formula & space group & case & method & remark & result \\
\hline
tetragonal Pt$_{3}$AuRh$_{2}$ & P4/mmm & Au–Rh antisite pair, charge: 0 & ML-r2SCAN & - & energy to exchange two nearby atoms 0.06 eV \\
ZnSnSb$_{2}$ (100) (I$\bar{4}$2d) with a SrHfO$_{3}$ (010) (Pnma) overlayer & - & - & ML-r²SCAN+rVV10 & this method failed a lab check & work of separation 0.60 J/m² \\
Os (10$\bar{1}$0)/1L-α-In$_{2}$Se$_{3}$ (tetrahedral In down) contact & - & - & ML-r²SCAN+rVV10 with HSE06 band edges & this method failed a lab check & electron barrier 0.22 eV \\
fcc niobium & - & Ru at infinite dilution & ML-r2SCAN & - & heat of solution from its element -1.04 eV \\
(103) orthorhombic LuNi$_{2}$ZnAl$_{4}$ surface & Immm & - & ML-RPBE & - & adsorption energy of H by RPBE -0.35 eV \\
ScCu3B4 & P63/m & neutral Cu vacancy, Cu-rich & ML-r2SCAN & - & defect formation energy 0.99 eV \\
InGaAs (In content 93.75%)/GaAsP (P content 43.75%) interface, pseudomorphic on InP(001) & - & - & ML-HSE06+SOC & this method failed a lab check & electron barrier from the first layer into the second 0.59 eV \\
LiDyF6 & R-3 & (0001) surface, from the bulk band edges & ML-HSE06 & 4f levels left out & ionization potential 11.33 eV \\
tetragonal BaAl$_{2}$SiP$_{4}$ & I$\bar{4}$ & temperature: 300 & ML-r2SCAN & - & mean lattice thermal conductivity with one isotope of each element at 300 K by the Boltzmann equation in r2SCAN 5.5 W/(m K) \\
(112) triclinic C$_{18}$H$_{13}$N$_{3}$ surface & P$\bar{1}$ & from the bulk band edges & ML-r2SCAN & - & ionization potential 5.41 eV \\
AlAg7BiAu11 & P4mm & - & ML-r2SCAN & - & predicted band gap 0.00 eV \\
(331) monoclinic Cd$_{2}$ScNbO$_{6}$ surface & C2/m & from the bulk band edges & ML-HSE06 & - & ionization potential 7.42 eV \\